Machine-learning estimates, not calculations

Formula  Theory  Remark  Work of separation [J/m2]
P21/m HfSe3(001) on Fm-3m CaF2(110)  estimated r²SCAN+rVV10  -  0.31
P63mc MoN(10-10) on Pnma PrScO3(101)  estimated r²SCAN+rVV10  this method failed a lab check: work of separation  2.04
film of tetragonal MoSi2(001) on cubic SrSe(100)  estimated r²SCAN+rVV10  this method failed a lab check: work of separation  0.77
Fddd TiSi2(010) on P4/mmm FePt(100)  estimated r²SCAN+rVV10  -  4
film of orthorhombic CaSnO3(100) on cubic Mg2Si(110)  estimated r²SCAN+rVV10  -  1.91
P63/mmc Ti(10-10) on Fm-3m ZrC(100)  estimated r²SCAN+rVV10  -  3.21
film of rhombohedral Bi(01-15) on tetragonal Mo5Si3(110)  estimated r²SCAN+rVV10  -  2.07
film of orthorhombic SrNbO3(100) on tetragonal CdZnTe2(100) [zincblende (110)]  estimated r²SCAN+rVV10  this method failed a lab check: work of separation  1.02